Estimated by a model fitted to DFT

* wurtzite gallium nitride, Re–Cu complex (Re_Ga–Cu_i): ML-estimated DFT-HSE06 E_bind ((Re_Ga–Cu_i)^• formed from Re_Ga^× + Cu_i^•, positive means attraction) 0.7 eV
* zinc-blende SiGe (space group F-43m), Pt on Si's site next to Sb on Si's site, an ordered alloy: estimated DFT-HSE06 E_bind ((Pt_Si–Sb_Si)^× formed from Pt_Si′ + Sb_Si^•, positive means attraction) 0.28 eV
* o-hafnium oxide (space group Pca21), Fe–P complex (Fe_Hf–P_O): ML-predicted DFT-HSE06 E_bind (neutral pair from neutral constituents, positive means attraction) 2.74 eV
* zircon (ZrSiO4), In–Mg complex (In_Si–Mg_Zr): ML-DFT-HSE06 E_bind ((In_Si–Mg_Zr)′′ formed from In_Si′ + Mg_Zr′, positive means attraction) 0.21 eV
* α-Al2O3 (space group R-3c), Si on O's site next to Zn on Al's site: ML-predicted DFT-HSE06 E_bind (EF at the CBM, positive means attraction) -0.25 eV
* quartz (silica) (space group P3221), Hf–S complex (Hf_Si–S_O): ML-DFT-HSE06 E_bind ((Hf_Si–S_O)^× formed from Hf_Si^× + S_O^×, positive means attraction) 0.08 eV
* monoclinic zirconia (space group P21/c), I–I complex (I_O–I_O): surrogate DFT-HSE06 E_bind (neutral pair from neutral constituents, positive means attraction) 0.95 eV
* 2H-tungsten disulfide (space group P63/mmc), C–C complex (C_S–C_S): ML-predicted DFT-HSE06 E_bind (neutral pair from neutral constituents, positive means attraction) 1.37 eV
* zinc-blende indium phosphide (space group F-43m), As–vacancy complex (As_P–V_P): estimated DFT-HSE06 E_bind (neutral pair from neutral constituents, positive means attraction) 0.22 eV
* BN (boron nitride) (space group F-43m), Ag–Y complex (Ag_B–Y_B): ML-predicted DFT-HSE06 E_bind (neutral pair from neutral constituents, positive means attraction) 1.17 eV
* InGaZnO4 (IGZO) (space group P2/m), F–Hf complex (F_O–Hf_Ga), an ordered alloy: ML-predicted DFT-HSE06 E_bind (EF at the VBM, positive means attraction) -0.3 eV
* rhombohedral lanthanum aluminate, defect pair of a Zr-for-Al substitution and vanadium at an interstitial site: ML-estimated DFT-HSE06 E_bind (neutral pair from neutral constituents, positive means attraction) 1 eV
* diamond-cubic germanium, Co–Fe complex (Co_i–Fe_i): estimated DFT-HSE06 E_bind ((Co_i–Fe_i)^•• formed from Co_i^• + Fe_i^•, positive means attraction) -0.07 eV
* bixbyite indium oxide (space group Ia-3), Ge–Co complex (Ge_In–Co_i): ML-predicted DFT-HSE06 E_bind ((Ge_In–Co_i)^••• formed from Ge_In^• + Co_i^••, positive means attraction) -0.48 eV
* HfSiO4 (space group I41/amd), Be on Hf's site next to Sn on Si's site: surrogate DFT-HSE06 E_bind (EF at the VBM, positive means attraction) 0.79 eV
* beta-Si3N4 (space group P63/m), Be on Si's site next to interstitial H: ML-predicted DFT-HSE06 E_bind ((Be_Si–H_i)^× formed from Be_Si′ + H_i^•, positive means attraction) 1.49 eV
* β-gallium oxide (space group C2/m), Cu–Cu complex (Cu_i–Cu_i): ML-DFT-HSE06 E_bind ((Cu_i–Cu_i)^× formed from Cu_i′ + Cu_i^•, positive means attraction) 1.15 eV
* zinc-blende GaP (space group F-43m), interstitial Li next to interstitial Na: ML-estimated DFT-HSE06 E_bind (EF at midgap, positive means attraction) -0.29 eV
* B1 magnesium oxide, Be–N complex (Be_Mg–N_i): ML-estimated DFT-HSE06 E_bind ((Be_Mg–N_i)^× formed from Be_Mg^× + N_i^×, positive means attraction) 1.08 eV
* 4H-silicon carbide, Cl–Mn complex (Cl_Si–Mn_Si): surrogate DFT-HSE06 E_bind ((Cl_Si–Mn_Si)^• formed from Cl_Si^• + Mn_Si^×, positive means attraction) 1.17 eV
* tetragonal tin monoxide, Hf–N complex (Hf_Sn–N_O): ML-predicted DFT-HSE06 E_bind ((Hf_Sn–N_O)′ formed from Hf_Sn^× + N_O′, positive means attraction) -0.01 eV
* diamond cubic Si (space group Fd-3m), Pt on Si's site next to Sc on Si's site: ML-estimated DFT-HSE06 E_bind ((Pt_Si–Sc_Si)^× formed from Pt_Si^• + Sc_Si′, positive means attraction) 1.21 eV
* cubic gallium antimonide, Al–Li complex (Al_Ga–Li_i): ML-predicted DFT-HSE06 E_bind (neutral pair from neutral constituents, positive means attraction) -0.02 eV
* tetragonal rutile tin dioxide, In–Mn complex (In_Sn–Mn_i): estimated DFT-HSE06 E_bind ((In_Sn–Mn_i)^× formed from In_Sn′ + Mn_i^•, positive means attraction) 0.77 eV
* rutile germanium dioxide, Te–N complex (Te_O–N_i): estimated DFT-HSE06 E_bind ((Te_O–N_i)′ formed from Te_O^× + N_i′, positive means attraction) 0.18 eV
* wurtzite ZnO (space group P63mc), interstitial Mn next to interstitial Mn: surrogate DFT-HSE06 E_bind ((Mn_i–Mn_i)^•• formed from Mn_i^• + Mn_i^•, positive means attraction) 0.6 eV
* 2H-aluminum nitride, vacancy–Mn complex (V_N–Mn_i): ML-DFT-HSE06 E_bind ((V_N–Mn_i)′′ formed from V_N′′ + Mn_i^×, positive means attraction) 2.74 eV
* zinc-blende gallium arsenide (space group F-43m), C–Na complex (C_As–Na_i): surrogate DFT-HSE06 E_bind ((C_As–Na_i)^× formed from C_As′ + Na_i^•, positive means attraction) 0.25 eV
* sinoite (disilicon dinitride oxide), Ga–Te complex (Ga_Si–Te_O): ML-estimated DFT-HSE06 E_bind ((Ga_Si–Te_O)′′′ formed from Ga_Si′ + Te_O′′, positive means attraction) -0.79 eV
* molybdenite (molybdenum disulfide) (space group P63/mmc), Al–In complex (Al_Mo–In_Mo): ML-DFT-HSE06 E_bind ((Al_Mo–In_Mo)′′ formed from Al_Mo′ + In_Mo′, positive means attraction) -0.16 eV